Rough figures, taken from calculations and perturbed at random

* 4H-SiC [P63mc], B on Si's site next to interstitial H: approximate DFT-HSE06 (remark: at or just beyond a band edge in HSE06) trap level Et − Ev (-/2-) 3.06 eV
* alpha-Al2O3, Cl-vacancy pair (Cl_O–V_O): approximate DFT-HSE06 trap level Et − Ev (+/0) 6.67 eV
* Si, Au at a substitutional site adjacent to a vanadium interstitial: approximate DFT-HSE06 trap level Et − Ev (0/-) 0.61 eV
* monoclinic HfO2 [P2_1/c], C-H pair (C_O–H_i): approximate DFT-HSE06 trap level Et − Ev (3+/+) 2.28 eV